Learned estimates of DFT results.

When CoAl(110) in contact with BN(110) (zinc blende structure) is calculated with ML-r²SCAN+rVV10 (remark: this method failed a lab check), the interfacial work of separation is 1.9 J/m^2.
We ran ML-r²SCAN+rVV10 on Pb(001) in contact with LaScO3(010) (orthorhombic perovskite type) (remark: this method failed a lab check) and found that its interfacial work of separation is 0.9 J/m^2.